Surrogate-model predictions

| Compound | Method | Remark | Work of separation [J/m²] |
|---|---|---|---|
| YPt₂(110) (Fd3̄m) on top of Cu₂ZnGeS₄(110) (I4̄2m) | estimated r2SCAN+rVV10 | this method failed a lab check: work of separation | 1.78 |
| TaGe$_{2}$(0001) [P6$_{2}$22] on top of ZnCr$_{2}$O$_{4}$(100) [Fd-3m] | estimated r2SCAN+rVV10 | this method failed a lab check: work of separation | 2.23 |
| P42/mnm IrO2(100) on I-42d CuInTe2(110) | estimated r2SCAN+rVV10 | this method failed a lab check: work of separation | 1.49 |
| BaAg$_{5}$(10-10) [P6/mmm] on top of Ga$_{2}$O$_{3}$(100) [C2/m] | estimated r2SCAN+rVV10 | this method failed a lab check: work of separation | 1.22 |
| Al(001) on Sr-ended SrZrO3(010) (orthorhombic perovskite structure) | estimated r2SCAN+rVV10 | this method failed a lab check: a work of adhesion's change between two substrates | 1.06 |
| CaSe(100) [Fm-3m] on top of CsPbBr$_{3}$(100) [Pm-3m] | estimated r2SCAN+rVV10 | - | 0.63 |
| Ni$_{2}$Ge(001) [Pnma] on top of HoNiSb(110) [F-43m] | estimated r2SCAN+rVV10 | this method failed a lab check: work of separation | 2.8 |
| MoO$_{2}$(100) [P4$_{2}$/mnm] on top of Rb$_{2}$HgO$_{2}$(001) [I4/mmm] | estimated r2SCAN+rVV10 | this method failed a lab check: work of separation | 0.32 |
| P63/mmc Hf(10-11) on P63/mmc AgCoO2(0001) | estimated r2SCAN+rVV10 | this method failed a lab check: work of separation | 2.94 |
| Ir(111) on C-ended W2C(110) (ζ-Fe2N structure) | estimated r2SCAN+rVV10 | this method has passed no lab check, and failed one on pairs that react | 3.84 |
| Cmcm CaAg(010) on P4/nmm LaCuOSe(101) | estimated r2SCAN+rVV10 | this method failed a lab check: work of separation | 1.36 |
| Sc$_{5}$Ge$_{3}$(10-10) [P6$_{3}$/mcm] on top of Ta$_{2}$AlC(0001) [P6$_{3}$/mmc] | estimated r2SCAN+rVV10 | - | 4.05 |
| Aem2 Bi2TeO5(100) on Pnma NdScO3(100) | estimated r2SCAN+rVV10 | - | 1.18 |
| CuAu(101)/SiO$_{2}$(100) (rutile type) interface | estimated r2SCAN+rVV10 | this method failed a lab check: a work of adhesion's change between two substrates | 0.44 |
| CaCN$_{2}$(01-12) [R-3m] on top of ZrO$_{2}$(100) [P4$_{2}$/nmc] | estimated r2SCAN+rVV10 | - | 1.88 |
| HfS$_{3}$(001) [P2$_{1}$/m] on top of ZnSe(110) [F-43m] | estimated r2SCAN+rVV10 | - | 0.22 |
| Zn(0001)/orthorhombic perovskite-structured LaInO$_{3}$(010) interface | estimated r2SCAN+rVV10 | this method failed a lab check: a work of adhesion's change between two substrates | 1.75 |
| LaCuO$_{3}$(01-12) [R-3c] on top of Rb$_{3}$AuO(100) [Pm-3m] | estimated r2SCAN+rVV10 | this method failed a lab check: work of separation | 1.7 |
| Ta(110) [Im-3m] on top of ZrSi$_{2}$(021) [Cmcm] | estimated r2SCAN+rVV10 | - | 3.85 |
| Pd(110) [Fm-3m] on top of NbFeSb(110) [F-43m] | estimated r2SCAN+rVV10 | this method failed a lab check: work of separation | 3.57 |
| Pd$_{3}$Sn(110) [Pm-3m] on top of Fe$_{3}$Al$_{2}$Si$_{4}$(021) [Cmcm] | estimated r2SCAN+rVV10 | - | 3.74 |
| ScPt$_{3}$(111) [Pm-3m] on top of MnAl(001) [P4/mmm] | estimated r2SCAN+rVV10 | - | 3.92 |
| TiSi$_{2}$(111) [Fddd] on top of Cu(111) [Fm-3m] | estimated r2SCAN+rVV10 | - | 2.64 |
| Rb$_{2}$Se$_{3}$(110) [Cmc2$_{1}$] on top of CaF$_{2}$(111) [Fm-3m] | estimated r2SCAN+rVV10 | - | 0.3 |